Machine-learning estimates, not calculations

Crystal	Functional	Remark	Ideal work of separation (W_sep) [J m⁻²]
V(110) in contact with FeSi-structured RhSi(001)	surrogate r²SCAN+rVV10	this method has passed no lab check, and failed one on pairs that react	4.4